Estimates, from a fitted model

compound | ML-estimated electron effective mass m_e* [m0]
SrGe2As2: 0.243
ZnH₆C₃Se: 1.67
InKBr (space group P3m1): 0.288
HfBi2Se4Cl14: 1.82
Hf₀.₁₅Mn₁.₁₅Yb₁.₅₃Al₀.₁₇O₄ (space group Fd-3m, cubic): 9.1
GaInO₅Sr₂: 0.348
Mn0.69Sn0.31Se: 0.74
Ba₂LuNbO₆: 0.84
Pb₀.₇₈Ge₀.₂₂S: 0.311
Ge₂Se₄Si: 0.59
Te₀.₂₃Se₀.₇₇: 0.201
PrLa6O6N3: 0.71
HgSe₄Y₂: 0.153
BrCHg₉N₇: 0.190
FeMgScSe₄ (space group R-3m, rhombohedral): 2.19
BaPtO3: 1.76